At the ML-DFT (r2SCAN) level, amorphous K49Sn45La6 oxide (remark: a learned potential made the glass) shows a static relative permittivity εr of 11. At the ML-DFT (r2SCAN) level, a-Ti94Ir6 (ρ = 2.399 g/cm³) (remark: a learned potential made the glass) shows a static relative permittivity εr of 16. According to ML-DFT (r2SCAN), amorphous Si86Zr14 oxynitride with 59% N (remark: a learned potential made the glass) has a static relative permittivity εr of 9. At the ML-DFT (r2SCAN) level, melt-quenched amorphous Te55Ge32Si13 (remark: a learned potential made the glass) shows a static relative permittivity εr of 21. At the ML-DFT (r2SCAN) level, amorphous As24Si6Se35S35 (remark: a learned potential made the glass) shows a static relative permittivity εr of 8. According to ML-DFT (r2SCAN), amorphous Sn25S58Si17 (remark: a learned potential made the glass) has a static relative permittivity εr of 14. According to ML-DFT (r2SCAN), melt-quenched amorphous Bi2O3-TeO2-Nb2O5 (41.4 mol% Bi2O3 and 14.8 mol% Nb2O5, balance TeO2) (remark: a learned potential made the glass) has a static relative permittivity εr of 28. According to ML-DFT (r2SCAN), amorphous Ge6Se42Te52 (remark: a learned potential made the glass) has a static relative permittivity εr of 24. At the ML-DFT (r2SCAN) level, melt-quenched amorphous SrO-Ta2O5 (26.6 mol% Ta2O5, balance SrO) (remark: a learned potential made the glass) shows a static relative permittivity εr of 14. According to ML-DFT (r2SCAN), melt-quenched amorphous ZrO2-Nb2O5-La2O3 (28 mol% Nb2O5 and 11.9 mol% La2O3, balance ZrO2) (remark: a learned potential made the glass) has a static relative permittivity εr of 24. At the ML-DFT (r2SCAN) level, melt-quenched amorphous Ga0.45Sn0.43In0.12O1.715 (remark: a learned potential made the glass) shows a static relative permittivity εr of 14. At the ML-DFT (r2SCAN) level, melt-quenched amorphous ZnO-SnO2-ZrO2 (28 mol% SnO2 and 8 mol% ZrO2, balance ZnO) (remark: a learned potential made the glass) shows a static relative permittivity εr of 15. At the ML-DFT (r2SCAN) level, melt-quenched amorphous In2O3-SiO2-ZnO (30.7 mol% In2O3 and 14.4 mol% ZnO, balance SiO2) (remark: a learned potential made the glass) shows a static relative permittivity εr of 10. According to ML-DFT (r2SCAN), amorphous Zn41In32Ge27 oxide (remark: a learned potential made the glass) has a static relative permittivity εr of 13. According to ML-DFT (r2SCAN), melt-quenched amorphous Hf0.55Ba0.41Al0.04O1.24N0.22 (remark: a learned potential made the glass) has a static relative permittivity εr of 16. According to ML-DFT (r2SCAN), melt-quenched amorphous B2O3/Y2O3-doped SiO2 (6.7 mol% B2O3 and 5.6 mol% Y2O3) (remark: a learned potential made the glass) has a static relative permittivity εr of 4.8. According to ML-DFT (r2SCAN), amorphous Hf73Ti12Al8Cu7 oxide (remark: a learned potential made the glass) has a static relative permittivity εr of 19. At the ML-DFT (r2SCAN) level, melt-quenched amorphous Bi2O3-Ga2O3-TeO2 (37 mol% Ga2O3 and 14.8 mol% TeO2, balance Bi2O3) (remark: a learned potential made the glass) shows a static relative permittivity εr of 20. At the ML-DFT (r2SCAN) level, melt-quenched amorphous PbO-doped TeO2 (24 mol% PbO) (remark: a learned potential made the glass) shows a static relative permittivity εr of 23. At the ML-DFT (r2SCAN) level, melt-quenched amorphous ZnO-In2O3-B2O3 (25.2 mol% In2O3 and 3.9 mol% B2O3, balance ZnO) (remark: a learned potential made the glass) shows a static relative permittivity εr of 14. At the ML-DFT (r2SCAN) level, melt-quenched amorphous Si0.81Sr0.19O0.92N0.59 (remark: a learned potential made the glass) shows a static relative permittivity εr of 8. At the ML-DFT (r2SCAN) level, melt-quenched amorphous ZrO2-La2O3-SiO2 (23 mol% SiO2 and 14.9 mol% La2O3, balance ZrO2) (remark: a learned potential made the glass) shows a static relative permittivity εr of 20. According to ML-DFT (r2SCAN), amorphous Si71Al29 oxynitride with 66% N (remark: a learned potential made the glass) has a static relative permittivity εr of 8. At the ML-DFT (r2SCAN) level, melt-quenched amorphous SiO2-ZrO2-Na2O (19.6 mol% ZrO2 and 8.7 mol% Na2O, balance SiO2) (remark: a learned potential made the glass) shows a static relative permittivity εr of 6.5.